| Formula | Space group | Case | Theory | Result |
|---|---|---|---|---|
| Ba3Sr8P5I3Cl4 | P-1 | - | ML-r²SCAN+rVV10 | heat of formation -1.96 eV atom⁻¹ |
| Ag3AsS4 | Pmn2_1 | neutral vacancy on the S sublattice (V_{S}), S-rich | ML-DFT (r2SCAN) | formation energy 0.69 eV |
| K2InGeSn4 | Ima2 | - | ML-hybrid DFT (HSE06) | estimated band-gap energy 0.64 eV |
| Mg3Pt2Al9 (121) | Immm | - | ML-r²SCAN+rVV10 | surface energy γ 1.17 J m⁻² |